| Formula | Symmetry | Case | Method | Heat-capacity-weighted anharmonic phonon linewidth as a percentage of frequency |
|---|---|---|---|---|
| antimony trioxide | No. 114 | at T = 300 K | ML-r2SCAN meta-GGA | 4.1 |
| Ti3N4 | Fd-3m | at 300 K | ML-r2SCAN meta-GGA | 4.8 |